A machine-learned model estimated all of the following values to approximate the stated functional; they are not calculations or measurements. Some random noise has been added.

For the interface segregation energy (referenced to the dopant inside the semiconductor, negative if the best interface site attracts it) of an interstitial Hf atom at the plane of contact between Ni4B3 and Si(001) (remark: an idealized interface), estimated r²SCAN yields -3.3 eV.
Evaluating the segregation energy (best interface site versus semiconductor bulk, negative values favour pile-up) for the ZrGe2/Si(001) interface with Ga occupying one Si site (remark: an idealized interface) with estimated r²SCAN gives -1.07 eV.
[estimated HSE06] The binding energy (neutral defects, > 0 is attractive) for a gold–tungsten defect pair (Au_Ge–W_Ge) in zincblende SiGe (an ordered alloy) is 0.3 eV.
The estimated HSE06 number for the binding energy (positive if they attract) (between neutral defects) of the Na–Pd complex (Naᵢ–Pd_Si) in diamond cubic Si (Fd3̄m) is 1.24 eV.
Entry for N on a host lattice site at the Si(001) face beneath a layer of V3Ge (relaxed from COD 1538974) (remark: an idealized interface): estimated r²SCAN interfacial dopant segregation energy = about -3.8 eV.
What does estimated HSE06 give for the association energy for neutral pair from neutral constituents (positive if bound) of the V_Ge–Se_Si complex in zinc-blende SiGe (F-43m, an ordered alloy)? 2.27 eV.
Estimated r²SCAN predicts the work of separation for the Co(0001)-on-Al-terminated LiAlO2(101) interface carrying Al at a coverage of 1/4 ML (remark: not checked against measurements) to be about 2.2 J/m².
The estimated r²SCAN+rVV10 prediction for the relaxed film-substrate work of separation of the Pd(001)/CdF2(111) stack with 8.0e14 N atoms per square centimetre between the layers (remark: this method failed a lab check: a work of adhesion's change between two substrates) is 0.6 J/m².
